ML estimates for known or invented materials (not calculations)

## ordered Ba0.4Sr0.6H2O2 (space group Imma, no. 74)
ML-r2SCAN results
vibrational free energy F_vib at T = 100 K: 148.6 meV/atom

## TlAg2AsCl6 (space group R-3, no. 148)
ML-r2SCAN+rVV10 results
hole effective mass along c: 1.87 m₀

## La3Sc3CuTe2 (space group P-62m, no. 189)
ML-r2SCAN results
imaginary part of the interband dielectric function at 1.5 eV: 21.3

## TiHTeBr (space group R3m, no. 160)
ML-r2SCAN results
r²SCAN energy gap without spin-orbit interaction: 1.13 eV